Estimates for ideal, clean interfaces

## Pm-3m ZrRu(110) on P42/mnm MnF2(110)
ML-estimated r²SCAN+rVV10 results
remark: this method failed a lab check: work of separation
work of separation: 1.93 J/m²

## Fdd2 Y3Ge5(010) on Fd-3m Bi2Ir2O7(100)
ML-estimated r²SCAN+rVV10 results
work of separation: 2.59 J/m²

## PbI$_{2}$(0001)/Sr$_{3}$GaN$_{3}$(0001)
ML-estimated r²SCAN+rVV10 results
work of separation: 0.41 J/m²

## Rh(111)/K$_{2}$PdCl$_{6}$(100)
ML-estimated r²SCAN+rVV10 results
remark: this method failed a lab check: work of separation
work of separation: 0.55 J/m²

## YSF(10$\bar{1}$0)/KTbS$_{2}$(10$\bar{1}$4)
ML-estimated r²SCAN+rVV10 results
work of separation: 0.51 J/m²

## Na(100)/Sc$_{2}$Si$_{2}$O$_{7}$(010)
ML-estimated r²SCAN+rVV10 results
remark: this method failed a lab check: work of separation
work of separation: 0.81 J/m²

## litharge-structured PbO(001) with a Sb(0001) overlayer
ML-estimated r²SCAN+rVV10 results
remark: this method failed a lab check: a work of adhesion's change between two substrates
work of separation: 0.29 J/m²

## Mg(10$\bar{1}$1)/VTc(100)
ML-estimated r²SCAN+rVV10 results
work of separation: 3.49 J/m²

## Cmcm CaPtO3(110) on Pa-3 MgSe2(110)
ML-estimated r²SCAN+rVV10 results
work of separation: 1.82 J/m²

## Pm-3m LaPd3(111) on P213 PtAl(111)
ML-estimated r²SCAN+rVV10 results
work of separation: 3.08 J/m²

## NiSi(111)/ZrGe$_{2}$(010)
ML-estimated r²SCAN+rVV10 results
work of separation: 3.18 J/m²

## Fm-3m Pt(110) on I4/mcm Ni2B(101)
ML-estimated r²SCAN+rVV10 results
work of separation: 4.68 J/m²